{"formula": "I41/amd Mg2NF(001)/P21/c Ca3WO6(10-1) junction", "xc": "ML-r2SCAN+rVV10 with HSE06 band edges", "valence offset (film less substrate) [eV]": 2.00}